# Learned estimates of DFT results for materials that may not exist (not calculations)

formula & symmetry & method & elastic stiffness constant C$_{12}$ [GPa] \\
\hline
Mn$_2$Co$_4$Ga & Immm & ML-DFT (r2SCAN) & 123 \\
Y3C & Immm & ML-r²SCAN+rVV10 & 28 \\
PbSn2Ge & I-42d & ML-DFT (r2SCAN) & 34 \\
NiScGeO$_6$ & P4$_2$nm & ML-r²SCAN+U and HSE06 & 174 \\
YInN$_2$ & P3m1 & ML-r²SCAN+rVV10 & 104 \\
Ba$_8$Ta$_2$Cr$_4$RuO$_{22}$ & I422 & ML-r²SCAN+U & 86 \\
Sr$_2$Ru$_3$O$_9$ & I23 & ML-DFT (r2SCAN) & 59 \\
Nd$_5$Sb$_3$ & P6$_3$/mcm & ML-r²SCAN+rVV10 & 52 \\
Ba$_2$CdGa$_3$Al$_4$ & P-4m2 & ML-DFT (r2SCAN) & 31 \\
TaMnPt$_2$ & I4/mmm & ML-DFT (r2SCAN) & 189 \\
NaBiO$_2$ & P2$_1$/m & ML-r²SCAN+rVV10 & 29 \\
Zn$_2$Ru$_2$Ge & Immm & ML-DFT (r2SCAN) & 144 \\
Ba$_2$B$_2$O$_5$ & P-1 & ML-DFT (r2SCAN) & 40 \\
Cu2Ge3O8 & C2/m & ML-DFT (r2SCAN) & 80 \\
CaZr(SbO$_4$)$_2$ & I-4m2 & ML-DFT (r2SCAN) & 51 \\
La$_6$In$_5$Ba & C2/m & ML-r²SCAN+rVV10 & 29 \\
Fr$_4$HgSr$_3$F$_{12}$ & R-3m & ML-r²SCAN+U & 32 \\
Sc6Sb2As3Te & C2/m & ML-r²SCAN+rVV10 & 35 \\
Zr2V4Pt6W2C7 & Fm-3m & ML-DFT (r2SCAN) & 167 \\
La$_2$Pt$_2$Bi & P4/mbm & ML-DFT (r2SCAN) & 76 \\
Mo$_2$CAs & P6$_3$/mmc & ML-DFT (r2SCAN) & 152 \\
ScGaMo$_2$O$_8$ & P-3m1 & ML-r²SCAN+U & 54 \\
ThCu$_4$Zn$_8$ & P4/nmm & ML-DFT (r2SCAN) & 68 \\
Rb$_2$AsPH$_4$O$_8$ & P-1 & ML-DFT (r2SCAN) & 18 \\